{"compound": "F6PdTl", "space_group": "P-1", "method": "ML-r2SCAN", "largest phonon frequency in the Brillouin zone [cm⁻¹]": 615}